Surrogate-model predictions

P42/n Nb3Si(110) on Pm-3n W(110) / ML-r2SCAN+rVV10 / interface separation energy 5.71 J/m^2
P4/nmm Ta2Se(001) on I4/mcm W5Si3(100) / ML-r2SCAN+rVV10 / interface separation energy 1.23 J/m^2